Surrogate-model predictions

Compound & Functional & Remark & Ideal work of separation [J m⁻²] \\
\hline
Bi$_{2}$Ru$_{2}$O$_{7}$(110)/NaBr(110) interface & surrogate r2SCAN+rVV10 & this method failed a lab check: work of separation & 0.77 \\
Ti$_{3}$InN(111)/Ag(111) interface & surrogate r2SCAN+rVV10 & - & 2.78 \\
Pbcn V2C(111) on P4/mmm FePt(101) & surrogate r2SCAN+rVV10 & - & 3.84 \\
Bi$_{2}$OS$_{2}$(001)/hexagonal GaN(11$\bar{2}$0) interface & surrogate r2SCAN+rVV10 & - & 0.61 \\
Cu$_{2}$O(110)/ScVO$_{4}$(100) interface & surrogate r2SCAN+rVV10 & - & 0.99 \\
Al(100)/Li$_{2}$AgSb(100) interface & surrogate r2SCAN+rVV10 & this method failed a lab check: work of separation & 1.24 \\
Nb$_{3}$B$_{2}$(111)/AgInSe$_{2}$(110) interface & surrogate r2SCAN+rVV10 & this method failed a lab check: work of separation & 2.57 \\
HfN(100)/Ra(100) interface & surrogate r2SCAN+rVV10 & - & 0.66 \\